Estimates, from a fitted model

# ML-estimated band-gap energy [electron-volts]; ML-estimated fusion temperature [K]; ML-estimated volume per atom [Å³]; ML-estimated highest optical phonon frequency [cm⁻¹]; ML-estimated Young's modulus [GPa]
rhombohedral Ag0.6Tl0.4BS2 (R3c) is 2.4, 810, 21, 982, 25.3
Mn0.02Zn0.98Ga2Se4 is 2.4, 1400, 24, 261, 67
Na2Zn3(GeS4)2 is 3.2, 1000, 22, 429, 45.1
orthorhombic GaSnCa0.1B0.9O4 (Pnma) is 3.5, 1200, 12.2, 1253, 108
Na1.8Tl0.2Se is 2.1, 1100, 26, 201, 34.7
Na4BeGe3P6 is 1.8, 1000, 21, 563, 55
CuGa0.52In0.48Se2 is 1.3, 1200, 23, 244, 68
Lu0.75Gd0.25VO4 is 3.7, 2000, 13.2, 901, 137
Li10.85K0.15Sb3 is 1.5, 1200, 18.3, 394, 57
EuCr2Se4 (Fddd) is 1.1, 1500, 22, 277, 76
In2AlP3 is 2.2, 1400, 24, 415, 97
LaBa0.05Sr0.95CoO4 is 1.9, 1900, 13.3, 683, 167
Ba3Bi(PO4)3 is 4.0, 1500, 15.4, 1084, 81
SrSbLiSe3 is 1.6, 1000, 26, 301, 47.0
Ba3B1.64Sb0.36S6 is 2.9, 1300, 26, 872, 42.0
Cs3Na(WO4)2 is 5.3, 1100, 20, 919, 34.4
EuP0.94As0.06S3 is 2.4, 1200, 23, 546, 47.3
SrAg2SnS3.95Se0.05 is 1.6, 1200, 24, 355, 41.5
Al0.85In0.15As0.5Sb0.5 is 1.5, 1300, 26, 369, 81
Al0.94Ga0.06As0.56Sb0.44 is 1.6, 1400, 25, 377, 89
K3Ga3Ge7S16Te4 is 2.5, 920, 26, 440, 36.0
Na0.86Cu0.14S is 1.9, 770, 22, 424, 34.6
Pr0.04Sm0.96NbO4 is 4.8, 2000, 13.0, 813, 151
K9LaGe6Te2Se24 is 1.9, 890, 30, 321, 24.4